Surrogate-model predictions

Im3̄m Na(100)/R3̄m MoB₂(011̄2) / estimated r2SCAN+rVV10 / work of separation per unit area 1.57 J/m2
Pm3̄m FeNi₃(100)/C2/c SrAl₄O₇(110) / estimated r2SCAN+rVV10 (remark: this method failed a lab check: work of separation) / work of separation per unit area 1.6 J/m2
I4₁md NbP(001)/P6₃/m PrBr₃(101̄0) / estimated r2SCAN+rVV10 (remark: this method failed a lab check: work of separation) / work of separation per unit area 1.06 J/m2
Fd3̄m PrMg₂(110)/Fm3̄m Ag(111) / estimated r2SCAN+rVV10 / work of separation per unit area 2.03 J/m2
P3̄m1 TiSe₂(0001)/Pm3̄n Nb₃Ge(111) / estimated r2SCAN+rVV10 / work of separation per unit area 2.33 J/m2
I4/mcm Co₂B(101)/I4/mmm Pt₂Si(100) / estimated r2SCAN+rVV10 / work of separation per unit area 3.82 J/m2
P6₃/mmc Ru(0001)/R3̄m BaNiF₆(112̄0) / estimated r2SCAN+rVV10 (remark: this method failed a lab check: work of separation) / work of separation per unit area 2.13 J/m2
Pm3̄n Nb₃Sn(100)/P2₁ HfZrO₄(001) [ferroelectric hafnia (100)] / estimated r2SCAN+rVV10 (remark: this method failed a lab check: work of separation) / work of separation per unit area 2.43 J/m2
P4₂/mnm MoO₂(001)/I4/mmm HfH₂(101) / estimated r2SCAN+rVV10 / work of separation per unit area 2.22 J/m2
P213 RuSi(100) on P2/c YTaO4(001) / estimated r2SCAN+rVV10 / work of separation per unit area 1.14 J/m2
Pm-3m ScRh3(111) on R-3c Ga2O3(0001) / estimated r2SCAN+rVV10 (remark: this method failed a lab check: work of separation) / work of separation per unit area 2.29 J/m2
I4/mmm Ca₄As₂O(001)/F4̄3m InP(110) / estimated r2SCAN+rVV10 / work of separation per unit area 0.63 J/m2
P3̄m1 TiS₂(0001)/P4/nmm BaZrN₂(001) / estimated r2SCAN+rVV10 / work of separation per unit area 0.98 J/m2
Pm-3m MgAg(100) on Cmc21 MoP2(010) / estimated r2SCAN+rVV10 / work of separation per unit area 2 J/m2
Fm3̄m Mg₂Sn(110)/Fd3̄m MgAl₂O₄(110) / estimated r2SCAN+rVV10 / work of separation per unit area 1.15 J/m2
Fm3̄m ErSb(100)/R3m CsGeI₃(112̄0) / estimated r2SCAN+rVV10 (remark: this method failed a lab check: work of separation) / work of separation per unit area 0.38 J/m2